Estimates for ideal, clean interfaces

Formula  Functional  Work of separation (WoS) [J/m^2]
Cu6Sn5(100) [C2/c] deposited on Hf3Ge2(110) [P4/mbm]  ML-r²SCAN+rVV10  2.96